CoPt3 (Pm-3m), (111) surface / ML-r2SCAN / r2SCAN-calculated sulfur adsorption energy ΔE_S: -1.8 eV
Sc<sub>4</sub>Cu<sub>2</sub>NiSb<sub>8</sub> (I-42m), (001) slab / an ML model of the study of adsorption in HSE06+D4 (starting from r2SCAN's structures) / adsorption energy of hydrogen from HSE06 with the D4 dispersion correction: -0.1 eV
ZrPd<sub>2</sub> (Pnma), (001) slab / an ML model of the study of adsorption in HSE06+D4 (starting from r2SCAN's structures) / ΔE<sub>ads</sub>(OH) at the HSE06-D4 level: -1.6 eV
AgInS<sub>2</sub> (I-42d), (110) slab / an ML model of the study of adsorption in HSE06 (starting from r2SCAN's structures) / HSE06-calculated oxygen adsorption energy ΔE_O: 2.5 eV
CaCo<sub>4</sub>B<sub>4</sub> (P4<sub>2</sub>/n), (100) slab / ML-RPBE / RPBE ΔE<sub>ads</sub>(*N): -0.5 eV
Mg2Al3 (R-3m), (0001) surface / ML-RPBE / RPBE ΔE<sub>ads</sub>(*S): -1.5 eV
Ga<sub>2</sub>TiO<sub>5</sub> (P2<sub>1</sub>), (001) slab / an ML model of the study of adsorption in HSE06 (starting from r2SCAN's structures) / NH<sub>3</sub> adsorption energy (HSE06): -1.2 eV
Ni<sub>3</sub>CoGe<sub>2</sub> (Pmc2<sub>1</sub>), (102) slab / ML-r2SCAN / r2SCAN E<sub>ad</sub>(CO): -2.1 eV